Estimates for ideal, clean interfaces

Compound & Method & Remark & Work of separation W$_{sep}$ [J/m^2] \\
\hline
HoTl(110)/Ta$_{2}$N(10-10) & surrogate r2SCAN+rVV10 & - & 3.09 \\
SrTl(111)/Na(100) & surrogate r2SCAN+rVV10 & - & 0.87 \\
P-3m1 Ti2O(0001) on Pbcm CaNb2O4(010) & surrogate r2SCAN+rVV10 & this method failed a lab check: work of separation & 1.89 \\
NdSe(100)/In(101) & surrogate r2SCAN+rVV10 & - & 1.08 \\
Mo$_{3}$Ga(110)/Pt$_{3}$Si(11-1) & surrogate r2SCAN+rVV10 & - & 4.74 \\
Ge(111)/BAs(111)A & surrogate r2SCAN+rVV10 & - & 2.22 \\
Sr$_{3}$As$_{4}$(010)/KNbO$_{3}$(010) & surrogate r2SCAN+rVV10 & - & 1.01 \\
AlTi$_{4}$N$_{3}$(0001)/ScGe$_{2}$(010) & surrogate r2SCAN+rVV10 & - & 4.55 \\
P63/mmc Ti(10-11) on Pnma Ru2Si(010) & surrogate r2SCAN+rVV10 & - & 5.31 \\
Ce(001) on TaN-ended TaN(11−21) (ε-TaN structure) & surrogate r2SCAN+rVV10 & this method has passed no lab check, and failed one on pairs that react & 3.24 \\
YGa$_{2}$(10-11)/VTc(110) & surrogate r2SCAN+rVV10 & - & 3.36 \\
triclinic HfZrO$_{4}$(101) [baddeleyite (-101)]/SrCaSn(100) & surrogate r2SCAN+rVV10 & - & 1.27 \\
Y$_{3}$Ge$_{4}$(001)/SrSn(111) & surrogate r2SCAN+rVV10 & - & 1.3 \\
Pmn21 AgCu2PS4(010) on P63/mmc BaAgP(0001) & surrogate r2SCAN+rVV10 & - & 0.72 \\
FePt(101)/NiSi(011) & surrogate r2SCAN+rVV10 & - & 3.13 \\
MoP$_{2}$(111)/hexagonal La(0001) & surrogate r2SCAN+rVV10 & - & 2.89 \\